Neither calculated nor measured, every value below is a machine-learned model's estimate of what the named method would find. Some random noise has been added.

System: one Sn atom in place of a host Si atom placed at the ZrVSi-on-Si (110) interface (remark: an idealized interface); functional: estimated DFT (r2SCAN); best-site segregation energy: -0.28 eV.
We consider substitutional N located at the Si (001)/ZrIr2 boundary (remark: an idealized interface), for which the estimated DFT (r2SCAN) segregation energy (dopant energy at the best interface site minus that inside the semiconductor) is about -2.1 eV.
Here the interface segregation energy (lowest-energy interface site minus semiconductor bulk site) for an interface between PdGe and Ge (001) containing an interstitial Mo atom (remark: an idealized interface) is given by estimated DFT (r2SCAN) as about -2.3 eV.
Based on estimated DFT (r2SCAN), the segregation energy per dopant atom for In at a site normally held by Si at the interface between RhGe and Si (001) (remark: an idealized interface) is estimated at about -1.4 eV.
Here the segregation energy (minimum dopant energy over interface sites minus its energy within the semiconductor) for an interstitial Ag atom at the interface of Hf5Ge3 (Mn5Si3 type) on Si (001) (remark: an idealized interface) is given by estimated DFT (r2SCAN) as about -2.1 eV.
The table lists the estimated DFT (r2SCAN) best-site segregation energy for the a-Al0.6Hf0.4O1.7/SiGe (001) heterointerface hosting the Au interstitial (remark: an idealized interface; a learned potential made the glass) as -2.0 eV.
The predicted segregation energy (dopant energy at the best interface site minus that inside the semiconductor) for interstitial Mo at an interface site in the a-Zr0.8Sc0.2O1.9/Ge (001) stack (remark: an idealized interface; a learned potential made the glass), using estimated DFT (r2SCAN), is -1.28 eV.
Going by estimated DFT (r2SCAN), the bulk-to-interface segregation energy for the Zr interstitial at the junction of a-Si0.7Ge0.3O2 and Si (001) (remark: an idealized interface; a learned potential made the glass) should be -2.5 eV.
The predicted segregation energy (final minus initial energy as the dopant leaves the semiconductor interior for the best interface site) for the O interstitial at the interface of Si (111) with an overlayer of Bi (remark: an idealized interface), using estimated DFT (r2SCAN), is -0.6 eV.
